Ti(11-20)/1L-MoTe2 by ML-r2SCAN+rVV10 → ideal work of separation (unrelaxed) 2.40 J/m²
Pd(001) on Li3PO4(010) (lithiophosphate structure) by ML-r2SCAN+rVV10 with HSE06 band edges → ΦBn 4.72 eV